Values estimated by a neural network for possibly hypothetical materials (not calculations).

Calculations on Sn (100)/Ga2O3 (010) (β-gallia structure) with ML-r²SCAN+rVV10 with HSE06 band edges yield an electron barrier height of 0.98 eV.

Calculations on Os(0001) on BaO-ended BaZrO3(001) (cubic perovskite structure) with ML-r²SCAN+rVV10 with HSE06 band edges yield an electron barrier height of 2.42 eV.

Calculations on Nb (110)/SnO2-ended BaSnO3 (001) (cubic perovskite structure) with ML-r²SCAN+rVV10 with HSE06 band edges yield an electron barrier height of -0.67 eV.

Calculations on TiN (001)/ZrO2 (111) (baddeleyite structure) with ML-r²SCAN+rVV10 with HSE06 band edges yield an electron barrier height of 0.75 eV.

Calculations on TiAl (101)/HfSiO4 (100) (zircon structure) with ML-r²SCAN+rVV10 with HSE06 band edges yield an electron barrier height of 2.28 eV.

Calculations on Cu3Au(111) on Li3PO4(110) (lithiophosphate structure) with ML-r²SCAN+rVV10 with HSE06 band edges yield an electron barrier height of 4.86 eV.

Calculations on Ni (111)/Y2SiO5 (001) (X2 oxyorthosilicate structure) with ML-r²SCAN+rVV10 with HSE06 band edges yield an electron barrier height of 3.39 eV.

With ML-r²SCAN+rVV10 with HSE06 band edges, we obtain for Pd (111)/HfO2 (001) (baddeleyite structure) an electron barrier height of 2.29 eV.

With ML-r²SCAN+rVV10 with HSE06 band edges, we obtain for Au (111)/WO3 (001) (monoclinic tungsten trioxide structure) an electron barrier height of 0.41 eV.

Calculations on Cu3Au(111) on HfO2(111) (baddeleyite structure) with ML-r²SCAN+rVV10 with HSE06 band edges yield an electron barrier height of 1.92 eV.

Calculations on Cu (001)/BP (110) (zinc blende structure) with ML-r²SCAN+rVV10 with HSE06 band edges yield an electron barrier height of 1.32 eV.

Calculations on Hf (0001)/CaZrO3 (001) (orthorhombic perovskite structure) with ML-r²SCAN+rVV10 with HSE06 band edges yield an electron barrier height of 0.86 eV.